Estimated by a model fitted to DFT

wurtzite ZnO (P63mc), 1NN complex of C substituting for Zn with substitutional N on the O site / surrogate HSE06 / binding energy (positive if they attract) (between neutral defects) 3.2 eV
zinc-blende GaP, As on Ga's site next to interstitial Li / estimated HSE06 / binding energy at E_F = mid-gap 0.24 eV
zinc-blende ZnS (F-43m), Ga on Zn's site next to O on S's site / surrogate HSE06 / binding energy with pair and constituents neutral 0.39 eV
Si2N2O (Cmc21), F on O's site next to Sn on Si's site / ML-predicted HSE06 / binding energy of the neutral pair 1.54 eV
polar orthorhombic HfO2, interstitial Li paired with an extra, interstitial O atom / estimated HSE06 / binding energy (attraction positive) for Li_i(+1) + O_i(+1) → Li_i–O_i(+2) -0.02 eV
α-Al2O3, Ca at a site normally held by Al next to Te occupying one O site / ML-HSE06 / pair binding energy for a Fermi level at the valence band's top 2.64 eV
rutile SnO2, Al on Sn's site next to S on O's site / ML-HSE06 / binding energy (positive if they attract) (Al_Sn(-1) + S_O(+6) → Al_Sn–S_O(+5)) 3.7 eV
m-ZrO2, complex of scandium on the zirconium site and tellurium substituting for oxygen / ML-HSE06 / binding energy (positive if they attract) (Fermi level at the host's own trapped hole's level) 1.41 eV